Machine-learning estimates, not calculations

Task: estimate the ML-predicted r2SCAN+rVV10 result for I4/mcm CoSn2(110) on Fm-3m SrSe(100) (remark: this method failed a lab check: work of separation).
Answer: work of separation 0.69 J/m²

Q: What does ML-predicted r2SCAN+rVV10 give for Ca(001) on InTaO4(010) (wolframite structure) (remark: this method failed a lab check: a work of adhesion's change between two substrates)?
A: The work of separation is 2.67 J/m².

Q: What does ML-predicted r2SCAN+rVV10 give for P6/mmm YCu5(10-10) on Pnma Ca2SiO4(100) (remark: this method failed a lab check: work of separation)?
A: The work of separation is 1.28 J/m².

Task: estimate the ML-predicted r2SCAN+rVV10 result for P63/mmc Tl(10-11) on I41/amd MoB(001).
Answer: work of separation 1.66 J/m²

Task: estimate the ML-predicted r2SCAN+rVV10 result for BaWO4(001) with a Ba(110) overlayer (remark: this method failed a lab check: a work of adhesion's change between two substrates).
Answer: work of separation 0.64 J/m²

Task: estimate the ML-predicted r2SCAN+rVV10 result for tetragonal LiOH(001) on hexagonal CdS(11-20).
Answer: work of separation 0.25 J/m²

Task: estimate the ML-predicted r2SCAN+rVV10 result for MoSi2(001) with a Pt3Sn(111) overlayer (remark: this method has passed no lab check, and failed one on pairs that react).
Answer: work of separation 3.56 J/m²

Q: What does ML-predicted r2SCAN+rVV10 give for R-3c Ti2O3(0001) on Pm-3m Ni3Ge(111)?
A: The work of separation is 2.66 J/m².

Task: estimate the ML-predicted r2SCAN+rVV10 result for cubic ZrRh3(110) on tetragonal BaTiO3(110) (remark: this method failed a lab check: work of separation).
Answer: work of separation 2.11 J/m²

Task: estimate the ML-predicted r2SCAN+rVV10 result for P63/mmc PtSn(10-10) on P4/mmm TiAl(110).
Answer: work of separation 2.45 J/m²

Q: What does ML-predicted r2SCAN+rVV10 give for Pm-3m Na3OCl(100) on Fm-3m NaI(100)?
A: The work of separation is 0.9 J/m².

Q: What does ML-predicted r2SCAN+rVV10 give for monoclinic MoO2(100) on trigonal PtSe2(0001)?
A: The work of separation is 0.48 J/m².